- F-43m CuCl(100) on Fm-3m Ar(100): ML-r2SCAN+rVV10 (remark: this method failed a lab check) work of interfacial separation 0.1 J m-2
- amorphous Sb27Te57S16: ML-r2SCAN+rVV10 (remark: a learned potential made the glass) per-atom formation energy 0.0 eV/atom
- MgCo2O4 (Fd-3m): ML-r2SCAN0 high-frequency dielectric constant ε_∞ 4.5
- Ti₃SiN₂ (P6₃/mmc), (101̄0) face: ML-RPBE E_ads(H) from RPBE 0.0 eV
- Ac(OH)₂Br (P2₁/m): ML-HSE estimated band gap 5.7 eV
- film of Mo₅Si₃ on SiGe(110): ML-r2SCAN with HSE06 band edges (remark: this method failed a lab check) Schottky barrier height for electrons 0.7 eV
- GeICl (P3̄m1): ML-r2SCAN, without spin-orbit coupling average electron effective mass 0.4 m₀
- RuAl(110) on WB(112) (α-MoB structure): ML-r2SCAN+rVV10 (remark: this method failed a lab check) work of separation (WoS) 4.4 J m-2
- Ru (P6₃/mmc), dilute Cr solute: ML-r²SCAN enthalpy of solution from the pure element 0.2 eV
- Bi₂MgTiO₆ (R3̄m), oxygen vacancy migration, ion charge: -2, path: the easiest: ML-HSE06 on a learned potential's paths E_m 0.5 eV
- Y6PtCa (I4/mmm): ML-r²SCAN ΔE_f -0.3 eV/atom
- HfGa3 on Ge(001): ML-r2SCAN with HSE06 band edges (remark: this method failed a lab check) Schottky barrier height for electrons 0.5 eV
- fcc Ac(110)/rhombohedral RbLuO₂(0001) interface: ML-r2SCAN+rVV10 (remark: this method failed a lab check) work of interfacial separation 0.2 J m-2
- Al2Cu3Sn5Au10 (Cmmm): ML-PBEsol + SOC electrical resistivity at 300 K 19 μΩ cm
- Sc(OH)₃ (R3̄), (101̄1) face: ML-r2SCAN+rVV10 surface energy per unit area 0.7 J m-2
- Li in Cu at 450 K: ML-r²SCAN Gibbs energy of GB segregation -0.3 eV